Surrogate-model predictions

Crystal  Symmetry  System  Functional  Remark  Result
ceria (CeO2)  Fm-3m  interstitial Cr next to interstitial H  estimated HSE  shallow levels aren't counted  transition level above valence band (+3/+2) 2.43 eV
4H-SiC  P63mc  Se on C's site next to a vacancy of Si  estimated HSE  shallow levels aren't counted  transition level above valence band (+1/0) 1.28 eV
monoclinic HfO2  P21/c  Zr on Hf's site next to interstitial Na  ML-predicted HSE  shallow levels aren't counted  transition level above valence band (0/-1) 5.45 eV
ordered Hf0.5Zr0.5O2  Pc, monoclinic  beryllium-oxygen pair (Be_Zr–O_i), compositionally ordered alloy  ML-estimated HSE  shallow levels aren't counted  transition level above valence band (-2/-4) 2.71 eV
2H-MoS2  P63/mmc  Ti on Mo's site next to interstitial F  surrogate HSE  shallow levels aren't counted  transition level above valence band (-2/-3) 1.15 eV
alpha-Al2O3  -  lithium-rhenium pair (Li_Al–Re_Al)  surrogate HSE  shallow levels aren't counted  transition level above valence band (+2/+1) 1.58 eV
2H-WS2  -  carbon-calcium pair (C_S–Ca_W)  ML-predicted HSE  shallow levels aren't counted  transition level above valence band (+1/0) 0.09 eV
w-AlN  -  gallium-magnesium pair (Ga_N–Mg_Al)  ML-predicted HSE  shallow levels aren't counted  transition level above valence band (+1/0) 2.21 eV
monoclinic ZrO2  -  iodine-tantalum pair (I_O–Ta_Zr)  estimated HSE  shallow levels aren't counted  transition level above valence band (-1/-2) 5.2 eV
zinc-blende SiGe  F-43m  Ag on Si's site next to a vacancy of Si, an ordered alloy  ML-HSE  shallow levels aren't counted  transition level above valence band (-1/-2) 0.79 eV
Si-I  -  selenium-sodium pair (Se_Si–Na_i)  ML-estimated HSE  shallow levels aren't counted  transition level above valence band (+2/+1) 0.21 eV
hexagonal La2O3  -  sulfur-tantalum pair (S_O–Ta_La)  ML-HSE  shallow levels aren't counted  transition level above valence band (+4/+2) 1.84 eV